These calculated values have been blurred a little, so none is exact

| Compound | Space group | System | Functional | Remark | Binding energy (positive if they attract) (Fermi level at mid-gap) [eV] |
|---|---|---|---|---|---|
| polar orthorhombic HfO2 | Pca21 | H_i interstitial beside the oxygen vacancy | approximate HSE06 | the atom fills the vacancy | 1.01 |